# Neural-network predictions (not calculations)

Task: estimate the ML-DFT-r2SCAN result for Na2CaTl3Cu2In2S10 [C2].
Answer: predicted band gap Eg 0.00 eV

Task: estimate the ML-DFT-HSE06 result for amorphous Si–La–O–N (25.8 at.% Si, 11.1 at.% La, 53 at.% O and 10.1 at.% N) (remark: a learned potential made the glass).
Answer: predicted gap with tail states 4.76 eV

Q: What does ML-r²SCAN with HSE06's shift give for amorphous ZnSe (atomic ratio Zn:Se = 11:89) (remark: a learned potential made the glass; this method failed a lab check)?
A: The predicted optical band gap (Tauc) is 1.38 eV.

Q: What does ML-DFT-r2SCAN give for CoGa/CdTe(001)?
A: The interfacial energy σ is 0.82 J/m2.

Q: What does ML-r²SCAN+rVV10 give for single-layer BiOCl supported on MoSi₂(110)?
A: The unrelaxed W_sep is 0.50 J/m2.

Task: estimate the ML model of a dielectric-dependent hybrid + spin-orbit coupling result for the LaInO₃/SrHfO₃ heterojunction (substrate: Ba₀.₅Sr₀.₅TiO₃(001)) (remark: this method failed a lab check).
Answer: Ev(first layer) - Ev(second layer) 0.74 eV

Task: estimate the ML-DFT-r2SCAN result for Ga3TlH [Pm-3m].
Answer: modulus of rigidity 11.2 GPa

Task: estimate the ML-r²SCAN+rVV10 result for Ba3Ca10Tl2P12 [C2] (remark: without LO-TO splitting).
Answer: top zone-centre optical mode 370 cm^-1

Task: estimate the ML-HSE06 + spin-orbit coupling result for In0.5625Al0.4375As0.8125P0.1875/In0.375Al0.625As on InP(001) (remark: this method failed a lab check).
Answer: Ec(second layer) - Ec(first layer) 0.19 eV

Q: What does ML-DFT-r2SCAN give for TiV/amorphous SiO₂ (remark: a learned potential made the glass)?
A: The rigid work of separation is 3.12 J/m2.

Task: estimate the ML-DFT-HSE06 result for ordered Sr₃Sb₁.₅P₀.₅ [P2₁/c, monoclinic].
Answer: predicted band gap Eg 1.39 eV

Q: What does ML-r²SCAN+rVV10 give for amorphous AsTeS (atomic ratio As:Te:S = 58:22:20) (remark: a learned potential made the glass)?
A: The per-atom formation energy is 0.07 eV atom⁻¹.